Estimated by a model fitted to DFT

Calculations on the yttrium-oxygen pair (Y(Ga)–O(i)) in hexagonal gallium mononitride with ML-estimated HSE yield a binding energy (positive if they attract) (Y_Ga(0) + O_i(-2) → Y_Ga–O_i(-2)) of 0.87 eV.

Calculations on a vacancy of O next to interstitial Li in monoclinic HfO2 (P21/c) with ML-HSE yield a binding energy (positive if they attract) (v_O(+2) + Li_i(+1) → v_O–Li_i(+3)) of -0.17 eV.

With surrogate HSE, we obtain for Mg on In's site next to P on O's site in bixbyite In2O3 (Ia-3) a binding energy (positive if they attract) (Mg_In(-1) + P_O(+3) → Mg_In–P_O(+2)) of 2.12 eV.

With ML-estimated HSE, we obtain for the molybdenum-oxygen pair (Mo(Ga)–O(i)) in beta-gallium sesquioxide a binding energy (positive if they attract) (Mo_Ga(+2) + O_i(0) → Mo_Ga–O_i(+2)) of 0.27 eV.

Calculations on F on Si's site next to Mg on Si's site in 4H-SiC (P63mc) with estimated HSE yield a binding energy (positive if they attract) (F_Si(+1) + Mg_Si(-1) → F_Si–Mg_Si(0)) of 2.25 eV.

Calculations on the magnesium-oxygen pair (Mg(Si)–O(i)) in α-quartz silicon(IV) oxide (P3221, No. 154) with ML-HSE yield a binding energy (positive if they attract) (Mg_Si(-2) + O_i(-2) → Mg_Si–O_i(-4)) of -2.44 eV.